# ML estimates for real and hypothetical materials (not first-principles results)

InGaAs (In fraction 0.5625)/AlAsP (P fraction 0.125) heterojunction, pseudomorphic on InP(001) by ML-HSE06 + SOC (remark: this method failed a lab check) -> barrier height for holes going from the first layer to the second layer 0.4 eV
InGaAs (In fraction 0.3125)/AlGaAs (Al fraction 0.625) heterojunction, pseudomorphic on GaAs(001) by ML-HSE06 + SOC (remark: this method failed a lab check) -> barrier height for holes going from the first layer to the second layer 0.5 eV
AlGaAs (Al fraction 0.125)/InGaP (In fraction 0.4375) heterojunction, pseudomorphic on GaAs(110) by ML-HSE06 + SOC (remark: this method failed a lab check) -> barrier height for holes going from the first layer to the second layer 0.4 eV
InPSb (Sb fraction 0.5)/ZnCdSe (Zn fraction 0.4375) heterojunction, pseudomorphic on In₀.₃₇₅Ga₀.₆₂₅As(001) by ML-HSE06 + SOC (remark: this method failed a lab check) -> barrier height for holes going from the first layer to the second layer 1.4 eV